# Values estimated by a neural network for known or invented materials (not first-principles results)

ML-DFT (r2SCAN) predicts that YPt$_{2}$Al$_{4}$ (P1) has a states at Fermi level of 0.361 per eV per atom.